# Machine-learning estimates for real and hypothetical materials (not first-principles results)

[ML-r2SCAN] Nd2Zr3N3 [No. 11] (remark: 4f levels left out): predicted band gap = 0.00 eV
[ML-r2SCAN] Ni4Zn2N [No. 65]: predicted band gap = 0.00 eV